Estimated by a model fitted to DFT

crystal, space group, case, theory, migration barrier [eV]
ZrO2, P21/c, "Fe migration by the interstitial mechanism, monoclinic, charge +2", ML-predicted HSE06, 3.23
Al2O3, C2/m, "F migration by the interstitial mechanism, θ-phase, charge +1", ML-r2SCAN, 1.33
diamond-cubic carbon, -, "Ru_i diffusion, charge state +1", ML-predicted HSE06, 3.31
4H-carborundum, -, "Cd–vacancy pair moving on the C sublattice, charge state -2", ML-estimated r2SCAN, 4.36